Learned estimates of DFT results for known or invented materials (not simulated directly)

With ML-r2SCAN+D3, we obtain for glassy Ga0.27Si0.18Te0.55 (remark: a learned potential made the glass) a predicted energy gap excluding band tails of 1.37 eV.

With ML-HSE06, we obtain for glassy silicon aluminum oxynitride (Al/(Si+Al) = 0.14, N/(N+O) = 0.3) (remark: a learned potential made the glass) a predicted Eg (with band tails) of 4.86 eV.